Neural-network predictions for real and hypothetical materials (not first-principles results).

Q: What does ML-r²SCAN give for H33C16N5O6 [P-1, No. 2]?
A: The largest phonon band gap is 1134 cm⁻¹.